Approximate values from a learned model for real and hypothetical materials (not calculations)

Formula, Space group, System, Method, Defect formation enthalpy ΔHf [eV]
FeN, "F4̄3m, cubic", "neutral point defect Va_Fe, Fe-rich", ML-r²SCAN, 3.93
V₂MnSi₆, "P6₂22, hexagonal", "neutral point defect Va_Si, Si-rich", ML-r²SCAN, 1.48